# Neural-network predictions for materials that may not exist (not calculations)

Compound	Space group	Case	Theory	Remark	Result
B5Cl3O7Zn	Cm	-	ML-DFT (r2SCAN)	-	hole eff. mass 4.1 m_e
CaCu2S2	P-3m1	interstitial H	ML-DD-RSH-CAM	further charges may be stable	(+/0) thermodynamic transition level above the valence band edge 1.24 eV
Ag6O8SSi	I4_1/amd	B(i) center	an ML model of the study of a defect (r2SCAN, against HSE06's band edges)	further charges may be stable	defect formation energy (DFE) with E_F at the center of the band gap, under defect-favoring growth conditions 5.56 eV
amorphous Al2O3/Y2O3-doped SiO2 (18.4 mol% Al2O3 and 4.3 mol% Y2O3)	-	-	ML-DFT (r2SCAN)	a learned potential made the glass	estimated energy gap including band tails 4.69 eV
TlSe (110) (I4/mcm) on top of RbAu (110) (Pm-3m)	-	-	ML-r2SCAN+rVV10	this method failed a lab check	work of separation (WoS) 0.57 J m⁻²
MoO24Rh14	I4/m	-	ML-DFT (r2SCAN)	-	electron effective mass 2.62 m_e
Hf3Fe2Cu10F36	P63	-	ML-hybrid DFT (HSE06)	-	estimated energy gap 0.67 eV
Ir3Ti/a-HfO2 interface, interfacial oxygen 2 nm⁻²	-	-	ML-DFT (r2SCAN)	a learned potential made the glass; this method failed a lab check	Φ_m,eff 4.68 eV
MgNi2O18Ta3V6	P-1	-	ML-r2SCAN+U	-	hole eff. mass 11.3 m_e
P42/mnm RuIn3(100) on Fm-3m SnTe(100)	-	-	ML-r2SCAN+rVV10	this method failed a lab check	work of separation (WoS) 1.20 J m⁻²
ZnCu	Pm-3m	(110) surface	ML-RPBE	-	DFT-RPBE adsorption energy E_ads of O 0.61 eV
GaSi2	P42/mmc	(110) surface	ML-r2SCAN+rVV10	-	work function 4.62 eV
Rb2PI5	I4mm	-	ML-r2SCAN+rVV10	-	hole eff. mass 1.02 m_e
BaHfSc2Te6	P-31m	-	ML-DFT (r2SCAN)	-	estimated energy gap 0.92 eV
Cu2K2Te4Ti	P4_2/mcm	(100) facet	ML-DFT (r2SCAN)	-	surface energy per unit area 0.31 J m⁻²
amorphous aluminum silicon oxynitride (Si/(Al+Si) = 0.37, N/(N+O) = 0.33)	-	-	ML-DFT (r2SCAN)	a learned potential made the glass	form. energy -2.36 eV atom⁻¹
amorphous silicon aluminum germanium boron oxynitride (Al/(Si+Al+Ge+B) = 0.27, Ge/(Si+Al+Ge+B) = 0.05, B/(Si+Al+Ge+B) = 0.05, N/(N+O) = 0.16)	-	-	ML-r2SCAN+rVV10	a learned potential made the glass	density 2.61 g/cm^3
Fe14GaGe	Cmmm	neutral Vac(Fe) center, at the Fe-rich extreme	ML-DFT (r2SCAN)	-	formation energy 1.34 eV
Li8O48Rh3Sr14Tc7	Pm	-	ML-hybrid DFT (HSE06)	-	estimated energy gap 0.83 eV
O4S3Y4	Amm2	-	ML-hybrid DFT (HSE06)	-	high-frequency dielectric constant 5.18
AlRh4Sc2Zn	P4/mmm	-	ML-DFT (r2SCAN)	-	estimated energy gap 0.00 eV
NbGa3 (101) (I4/mmm)/MgSb2O6 (100) (P4_2/mnm) interface	-	-	ML-r2SCAN+rVV10 with HSE06 band edges	this method failed a lab check	Schottky barrier height for electrons -0.18 eV
Ag2P5Rb13	P-3m1	-	ML-r2SCAN+rVV10	-	bulk modulus B_0 17.4 GPa
CuSnW2	Pmm2	-	ML-DFT (r2SCAN)	-	bulk resistivity at room temperature 22.9 μΩ-cm